# A fitted model's guesses for real and hypothetical materials (not calculations)

| Formula | Method | Remark | Estimated Tauc band gap [eV] |
|---|---|---|---|
| amorphous Ba0.49Si0.43Nb0.08O1.55 | ML-r²SCAN with HSE06's shift | a learned potential made the glass; this method failed a lab check | 5.10 |
| amorphous Sb12As18Ge12Se58 | ML-r²SCAN with HSE06's shift | a learned potential made the glass; this method failed a lab check | 1.55 |
| amorphous Si67Sc27Ni6 oxide | ML-r²SCAN with HSE06's shift | a learned potential made the glass; this method failed a lab check | 5.94 |
| amorphous Ta85Hf15 oxide | ML-r²SCAN with HSE06's shift | a learned potential made the glass; this method failed a lab check | 4.69 |